A fitted model's guesses:

- LaPd3Ge (space group Cmcm), (011) surface: ML-r2SCAN meta-GGA E_vac − EF 3.69 eV
- Sr2AuP2 (space group C2/m), (001)-oriented surface: ML-r²SCAN+rVV10 E_vac − EF 2.77 eV
- R-3 ZnPdF6(01-12) on Pmc21 AlInN2(100) [wurtzite (11-20)]: ML-r²SCAN+rVV10 with HSE06 band edges ΔEv (film relative to the substrate) -2.15 eV
- 47.7Al2O3-32.4Bi2O3-19.8TiO2 glass (mol%): ML-r²SCAN+rVV10 (remark: a learned potential made the glass) energy of formation -2.55 eV per atom
- CuMg2AsTe2 (space group Cmc21), (010)-oriented surface, from the bulk band edges: ML-HSE06 hybrid DFT ionization potential (IP) 5.48 eV
- orthorhombic LaGaO3(110)/tetragonal HgCdTe2(100) [zincblende (110)] interface: ML-r²SCAN+rVV10 (remark: this method failed a lab check) ideal work of separation 0.54 J/m^2
- a-Al0.38Si0.32Ge0.3O1.81: ML-r²SCAN+rVV10 (remark: a learned potential made the glass) mass density (ρ) 3.03 g cm⁻³
- In8As7P (space group F-43m), arsenic-site carbon, growth conditions giving the lowest defect formation energy: ML-r²SCAN+rVV10 with HSE06 band edges (remark: further charges may be stable) formation energy (EF = Eg/2) 2.59 eV
- NbV6W5 (space group Immm): ML-r2SCAN meta-GGA bare plasma frequency ωpl 6.78 eV
- Ca2MgNi4Al3 (space group P-4m2): ML-r2SCAN meta-GGA bare plasma frequency ωpl 4.61 eV
- a-B0.64Al0.36O1.5: ML-r2SCAN meta-GGA (remark: a learned potential made the glass) zero-frequency dielectric constant 4.91
- Mo3SnO8 (space group P2): ML-r2SCAN meta-GGA average LTC at 300 K excluding isotope scattering, from r2SCAN Boltzmann transport calculations 16.8 W/mK
- Cs4Bi3 (space group I-43d): ML-r2SCAN meta-GGA heat of formation -0.49 eV per atom
- Sr2ZnSe3 (space group Pnma), selenium-site iodine, growth conditions giving the lowest defect formation energy: ML-r²SCAN with HSE06 band edges (remark: further charges may be stable) formation energy (EF = Eg/2) 0.50 eV
- BiSb3O6 (space group P21), antimony-site carbon: ML-HSE06 hybrid DFT (remark: further charges may be stable) acceptor ionization energy (0/−1) 1.38 eV
- R-3m RbSmS2(0001) on P-4m2 AlInP2(112) [zincblende (110)]: ML-r²SCAN+rVV10 with HSE06 band edges (remark: 4f levels left out) ΔEv (film relative to the substrate) 1.52 eV
- AgGaAlP5 (space group I-4), (210)-oriented surface, from the bulk band edges: ML-HSE06 hybrid DFT ionization potential (IP) 5.74 eV
- SnSe2 (space group P-3m1), (0001)-oriented surface: ML-r²SCAN+rVV10 surface energy γ 0.15 J/m^2
- Cs2NpSe3 (space group C2/m): ML-r²SCAN+rVV10 electron effective mass m* 12.6 mₑ
- RbBaBi (space group Pnma), (001)-oriented surface: ML-r²SCAN+rVV10 surface energy γ 0.42 J/m^2
- C20H32MnTi6O12 (space group Pc): ML-r²SCAN+rVV10 electron effective mass m* 20.0 mₑ
- NaBe4N3 (space group Cmcm): ML-r2SCAN meta-GGA electron effective mass m* 0.49 mₑ
- R-3m SrCN2(01-12) on Pnnm RuSb2(010): ML-r²SCAN+rVV10 with HSE06 band edges ΔEv (film relative to the substrate) -1.33 eV
- Cs3Mg2CdCl9 (space group P-3m1): ML-r²SCAN+rVV10 electron effective mass m* 0.43 mₑ